Predictions of a model fitted to DFT for materials that may not exist:

compound  space group  method  valence band maximum below the vacuum level [eV]
trigonal K₂Ga₂Sb₂Se₇(0001) slab  P-3m1  ML-r²SCAN  4.57
orthorhombic YScSe₃(130) slab  Imm2  ML-r²SCAN  5.59